Values estimated by a neural network for real and hypothetical materials

[ML-r²SCAN] YBi₃Ti₃O₁₂ (Pc, #7): effective mass (holes) = 4.5 mₑ
[ML-r²SCAN] Na₂Ga₂GeS₆ (Fdd2, #43): effective mass (holes) = 2.34 mₑ
[ML-r²SCAN] RbMg(CO₃)F (P-62m, #189): effective mass (holes) = 4.5 mₑ
[ML-r2SCAN+rVV10] C7H10Br2S6 (P21): effective mass (holes) = 7.7 mₑ
[ML-r2SCAN+rVV10] Rb₃Cu₃P₂ (R-3m, #166): effective mass (holes) = 1.37 mₑ
[ML-r2SCAN+rVV10] KAcP2Se7 (P-1): effective mass (holes) = 1.85 mₑ
[ML-r²SCAN] Er₃WSe₃ClO₁₃ (Cmc2₁, #36): effective mass (holes) = 6.4 mₑ
[ML-r2SCAN+U+rVV10] CoF₂·H₂O (Pna2₁, #33): effective mass (holes) = 15.4 mₑ
[ML-r²SCAN] Be₄B₆O₁₂S (P6₃mc, #186): effective mass (holes) = 5.1 mₑ
[ML-r2SCAN+U] Ba₄In₃BiO₁₀ (P31c, #159): effective mass (holes) = 1.26 mₑ
[ML-r2SCAN+rVV10] Si₆H₁₄S₂Sn (P-1, #2): effective mass (holes) = 2.51 mₑ
[ML-r2SCAN+rVV10] Ba3BPS7 (Pnma): effective mass (holes) = 1.63 mₑ
[ML-r2SCAN+U] Cs₃CeFeF₈ (Fm-3m, #225): effective mass (holes) = 44 mₑ
[ML-r²SCAN] Na₃Sc₃PuO₈ (R-3m, #166): effective mass (holes) = 11.6 mₑ
[ML-r²SCAN] La₄As₂O₃Se₆ (Iba2, #45): effective mass (holes) = 1.56 mₑ
[ML-r²SCAN] Th₃PoO₈ (P4₂/m, #84): effective mass (holes) = 2.20 mₑ